Output of a DFT surrogate for materials that may not exist (not calculations).

[ML-r²SCAN] Ca3Si4 (010) (#63): vacuum work function = 2.4 eV
[ML-r²SCAN] Li2PbCl4 (#122): ε_∞ = 3.5
[ML-r²SCAN] CaYMgIn (#216): estimated energy gap = 0.0 eV
[ML-r²SCAN+rVV10 with HSE06 band edges] ML PtTe2 supported on Au(100) (remark: this method failed a lab check): n-type Schottky barrier = 0.8 eV
[ML-r²SCAN] ordered Cu2BaSnTe3.75Se0.25 (100) (#8): γ_surf = 0.3 J/m²
[ML-HSE] NaCa3TcO6 (R-3c): estimated energy gap = 1.4 eV
[ML-r²SCAN] Mg3Al10Ni4Ir (#83): formation enthalpy = -0.5 eV per atom
[ML-DD-RSH-CAM] yttrium niobate (YNbO4) (#88), W-on-Nb substitution (W_Nb) (remark: further charges may be stable): (0/−) level relative to the valence band maximum = 5.9 eV
[ML-r²SCAN] amorphous Ni64Y36 (remark: a learned potential made the glass): E_form = -0.3 eV per atom
[ML-r²SCAN+rVV10] Cmc21 WP2(010) on Aea2 Si2CN4(100) (remark: this method failed a lab check): work of separation = 0.9 J/m²
[ML-r²SCAN] PdNi3 (#139): estimated energy gap = 0.0 eV
[ML-r²SCAN+U+rVV10] K3NpNi2HgO8 (P4nc), (100) surface: VBM depth below vacuum = 4.2 eV